Calculated results with some random noise added

## monoclinic hafnia, point defect V_Hf
approximate hybrid DFT (HSE06) results
remark: the host may rearrange around v_Hf(0); the host may rearrange around v_Hf(-1)
(0/1-) level relative to the valence band maximum: 1.95 eV